| Crystal | Theory | Areal energy density of the interface [J/m²] |
|---|---|---|
| AlN(000-1)/Y5Sn3 interface | ML-r2SCAN | 1.63 |
| ZrN on GaSb(001) | ML-r2SCAN | 1.34 |
| InGaP2(110)/PdSn interface | ML-r2SCAN | 0.76 |
| TaNi2Ga on ZnO(10-10) | ML-r2SCAN | 0.72 |
| CaMg2 on Si(001) | ML-r2SCAN | 0.13 |
| Sc5Si3 on GaAs(110) | ML-r2SCAN | -0.52 |
| Ga2AsP(110)/ScSe interface | ML-r2SCAN | 0.16 |
| Ga2AsP(110)/TiPdGe interface | ML-r2SCAN | 0.82 |
| ScNiGa2 on InP(110) | ML-r2SCAN | 0.32 |
| AlP(001)/C49-TiSi2 interface | ML-r2SCAN | 0.98 |
| ZnO(0001)/IrO2 interface | ML-r2SCAN | 1.17 |
| RhPb on GaSb(001) | ML-r2SCAN | 0.26 |